Machine-learning estimates for possibly hypothetical materials

When Rh_Hg in ordered Mg0.5Hg0.5Se (P-4m2) (growth conditions most conducive to defect formation) is calculated with ML-r2SCAN+rVV10 with HSE06 band edges (remark: further charges may be stable), the formation energy with Fermi level in mid gap is 1.52 eV.
When ordered Mg0.25Cd0.25Zn0.5Te (I-4) (temperature: 300) is calculated with ML-r²SCAN, the mean lattice thermal conductivity with one isotope of each element at 300 K by the Boltzmann equation in r2SCAN is 6.9 W/(m K).
We ran ML-HSE06 + SOC on GaP/GaAs0.625P0.375 on In0.25Al0.125Ga0.625As(110) (remark: this method failed a lab check) and found that its electron barrier from the first layer into the second is -0.05 eV.
We ran an ML model of a dielectric-dependent hybrid + SOC on the interface of La0.5Y0.5Al0.5In0.5O3 with NaSbO3 grown on NdGaO3(001) (remark: this method failed a lab check) and found that its electron barrier from the first layer into the second is -3.59 eV.
When bilayer Nb3TeI7 is calculated with ML-r2SCAN+rVV10 (remark: this method failed a lab check), the work of separation is 0.259 J/m².
We ran ML-r2SCAN with HSE06 band edges on Sn_V in K2VTe3O12 (R-3m) (growth conditions most conducive to defect formation) (remark: further charges may be stable) and found that its formation energy with Fermi level in mid gap is 1.29 eV.
When Co2FeAl (110) (Fm-3m) on top of SrMg2Sb2 (10-11) (P-3m1) is calculated with ML-r2SCAN+rVV10 with HSE06 band edges (remark: this method failed a lab check), the electron barrier is 0.44 eV.
When PtAl2 in contact with ZnO (0001) is calculated with ML-r²SCAN, the interface energy is -2.58 J/m².
We ran ML-r²SCAN on SrMgMoW3O14 (P1) (at a temperature of 300 K) and found that its isotopically pure lattice thermal conductivity is 1.59 W/(m K).
We ran ML-r²SCAN on ZrAl3 in contact with InAlP2 (001) and found that its interface energy is 0.64 J/m².
When an isolated S solute atom in elemental manganese (P6/mmm) is calculated with ML-r²SCAN, the heat of solution from its element is -0.37 eV.
When PbMo(SO4)2 (C2/m) is calculated with ML-r2SCAN+U, the electron effective mass is 5.4 m_e.
We ran ML-RPBE on the (0001) face of Ga12BiAs11 (P3m1) and found that its adsorption energy of C by RPBE is 4.20 eV.
We ran ML-r²SCAN on K4U3HfN8 (R-3m) and found that its predicted band gap is 0.54 eV.
We ran ML-r²SCAN on the (103) surface of NdCu2Ge2 (I4/mmm) and found that its work function is 3.99 eV.
When an isolated Hf solute atom in elemental rhodium (Fm-3m) is calculated with ML-r²SCAN, the heat of solution from its element is -2.62 eV.
We ran ML-r²SCAN on the (110) face of SbO(AsO4) (P212121) and found that its ionization potential is 8.35 eV.
When Hf3Rh5 in contact with InAlAs2 (110) is calculated with ML-r²SCAN, the interface energy is 0.76 J/m².
When the (01-18) face of MnAu4Zn3 (R-3m) is calculated with ML-r²SCAN, the adsorption energy of H by r2SCAN is 0.01 eV.
When 1L SnS contacted by In (101) is calculated with ML-r2SCAN+rVV10 with HSE06 band edges (remark: this method failed a lab check), the electron barrier is 0.76 eV.
We ran ML-r2SCAN+rVV10 on LiCuAgBi9 (P3m1) and found that its plasma frequency is 4.25 eV.
When H_i in GaInO3 (R-3) (growth conditions most conducive to defect formation) is calculated with ML-r2SCAN with HSE06 band edges (remark: further charges may be stable), the formation energy with Fermi level in mid gap is -0.25 eV.
We ran ML-r2SCAN+rVV10 on the (101) face of caesium uranate (Pnma) and found that its surface energy is 0.51 J/m2.
When Sr3Hf2Ni2P4Pd13 (Pmm2) is calculated with ML-r²SCAN, the predicted band gap is 0.00 eV.